Estimates, from a fitted model

For each compound: ML-estimated band gap [electron volts]; ML-estimated θ_D [K]; ML-estimated highest phonon frequency [cm-1]
Hf0.02Mn0.98Te: 1.61 191 186
In₃GaS₆: 2.55 246 389
Tl₀.₄₆Li₁.₅₄InGaSe₄: 2.24 211 375
FeBi(SeS₃)₃: 1.23 191 455
SrTi₃Er₂O₁₀: 3.37 522 821
K₂Nd₂Zr₃O₁₀: 4.90 490 748
K₂SeSO₆: 5.20 257 1152
Cs₂Rb₀.₈Na₀.₂BiCl₆: 3.27 153 271
K₀.₉₆Cs₀.₀₄ZnP: 1.75 317 333
K₄PbCl₆: 4.34 182 203
Li₀.₄₆Cu₁.₅₄CdSnSe₄: 1.05 214 329
orthorhombic TlHgI₃ (Cmcm): 2.39 92.2 160
Cs0.85Tl0.15I: 4.41 103 82.6
K₀.₂Na₀.₈AsSe₂: 1.92 179 275
In₁.₀₂Ga₀.₉₈HgSe₄: 1.72 188 253
Na₀.₆₂K₀.₃₈Cl: 8.29 278 195